ML-r2SCAN predicts that a Zn₃O₂S(010) slab (space group Cc) (from the bulk band edges) has an ionization potential (IP) of 6.2 eV.

ML-r²SCAN+U predicts that the rubidium cobalt fluoride RbCoF₃ (space group Cmcm) (remark: without LO-TO splitting) has a top zone-centre optical mode of 467 cm-1.